# Surrogate-model predictions

When Si3Pb on amorphous HfO2 is calculated with ML-r2SCAN (remark: a learned potential made the glass; this method failed a lab check), the EWF is 3.9 eV.

We ran ML-r2SCAN on a GaO₂Sc₄SnTe₂(0001) slab (space group P3̄m1, trigonal) and found that its work function Φ is 5.0 eV.

We ran ML-r2SCAN on HgP₄Sn₂Zn (space group I4̄, tetragonal) and found that its compression modulus is 70 GPa.

When bilayer LaGeI is calculated with ML-r²SCAN+rVV10 (remark: this method failed a lab check), the work of separation is 0.23 J/m^2.

We ran ML-HSE06 on C₉H₈N₂O₆ (space group P1̄, triclinic) and found that its predicted VBM–CBM gap is 3.6 eV.

We ran ML-r²SCAN with HSE06's shift on non-crystalline Al₀.₉₇Ti₀.₀₃Ox (remark: a learned potential made the glass; this method failed a lab check) and found that its predicted optical band gap Eg from the Tauc plot is 4.5 eV.

When PdTe₂ (0001) deposited on CoPt (101) is calculated with ML-r²SCAN+rVV10 (remark: this method failed a lab check), the work of separation is 1.9 J/m^2.

When TaGe2 on 3C-SiC(001) is calculated with ML-r²SCAN with HSE06 band edges (remark: this method failed a lab check), the Schottky barrier Φn is 0.5 eV.